We used a machine-learned model to estimate what the named method would give for every value below; these are not calculations or measurements. Some random noise has been added.

For the work of separation (relaxed separated slabs minus the joined interface, per unit area, with the impurity on its preferred side) for the Ag(111)/tugarinovite-type MoO2(010) junction incorporating Cl at 0.87 monolayer coverage (remark: this method has passed no lab check, and failed one on pairs that react), the ML-predicted r2SCAN+rVV10 value is 1.11 J/m².
Q: What is the ML-predicted r2SCAN relaxed separation energy per unit area for the Au(111)/TiSi(001) (FeB structure) junction incorporating B at a dose of 1.5e15 cm^-2 (remark: not checked against measurements)? A: 1.0 J/m2.
Note that the ML-predicted r2SCAN+rVV10 relaxed interfacial work of separation for In(101) bonded to N-ended tungsten carbide-type TaN(0001) with 9.0e14 atoms/cm² of O in between (remark: this method has passed no lab check, and failed one on pairs that react) is 1.9 J/m2.
With exchange and correlation described by ML-predicted r2SCAN+rVV10, the relaxed separation work (lower of the values for leaving the impurity on the film or on the substrate) for the interface between RuAl(110) and CaF2(110) (fluorite structure) containing 3/4 ML of Cl (remark: this method failed a lab check: a work of adhesion's change between two substrates) is 0.4 J/m².
With the ML-predicted r2SCAN functional, the interfacial work of separation for Y(0001) deposited over an amount of Si equivalent to 1.50 ML on anti-CdI2-type Ta2C(01-11) (remark: not checked against measurements) works out to 3.03 J/m².
Method: ML-predicted r2SCAN+rVV10; property: relaxed work of adhesion; structure: Co(0001) in contact with CrB-type VB(111) across an interface containing H at a dose of 5.7e14 cm^-2 (remark: this method has passed no lab check, and failed one on pairs that react); value: about 4.0 J/m2.
With ML-predicted r2SCAN, the relaxed adhesion energy (work per area to split the interface, minimized over which surface keeps the impurity) for Re-ended rhenium diboride-type ReB2(0001) covered first with an amount of O equivalent to 0.62 ML and then with RuAl(110) (remark: not checked against measurements) is 1.4 J/m2.
The predicted work of separation (relaxed separated slabs minus the joined interface, per unit area, with the impurity on its preferred side) for Si-ended V3Si(111) (A15 structure) covered first with 10.6 atoms of H per square nanometre and then with Ag(001) (remark: this method has passed no lab check, and failed one on pairs that react), using ML-predicted r2SCAN+rVV10, is 1.55 J/m².
Density functional theory with ML-predicted r2SCAN+rVV10 puts the work of separation after relaxation for a layer of Ir(111) on a substrate of YTaO4(010) (M′-fergusonite structure) with 1.4e15 N atoms per square centimetre sandwiched between them (remark: this method failed a lab check: a work of adhesion's change between two substrates) at 0.30 J/m2.
The predicted relaxed work of separation (impurity left on the energetically preferred surface) for the Pt(001)/Li-ended γ-LiAlO2-type LiAlO2(101) stack with Cl at a coverage of 1 ML between the layers (remark: this method failed a lab check: a work of adhesion's change between two substrates), using ML-predicted r2SCAN+rVV10, is about 1.0 J/m².
ML-predicted r2SCAN predicts the relaxed work of adhesion for a layer of Au(001) on a substrate of NaCl(110) (rock salt structure) with O at a dose of 3.8e14 cm^-2 sandwiched between them (remark: not checked against measurements) to be about 0.4 J/m2.
This section concerns ZrO2(101) (tetragonal zirconia structure) covered first with H at 13.2 atoms per nm² and then with Cu3Au(111) (remark: not checked against measurements), whose relaxed adhesion energy (work per area to split the interface, minimized over which surface keeps the impurity) in ML-predicted r2SCAN is 0.5 J/m².
The ML-predicted r2SCAN+rVV10 result for the relaxed work of adhesion of the interface between Pd(111) and Mo2C(111) (ζ-Fe2N structure) containing N at an areal density of 11.2 nm^-2 (remark: this method has passed no lab check, and failed one on pairs that react) is 2.08 J/m2.
The relaxed separation energy per unit area for a layer of Au(001) on a substrate of baddeleyite-type HfO2(-111) with 3.4 atoms of C per square nanometre sandwiched between them (remark: not checked against measurements), according to ML-predicted r2SCAN, is 0.1 J/m².
Entry for Sc(0001) on MgAl2O4(001) (spinel structure) with 13.1 atoms of B per square nanometre between them (remark: this method failed a lab check: a work of adhesion's change between two substrates): ML-predicted r2SCAN+rVV10 film-substrate work of separation (including relaxation, with the impurity remaining on the surface where it is more stable) = 0.9 J/m2.
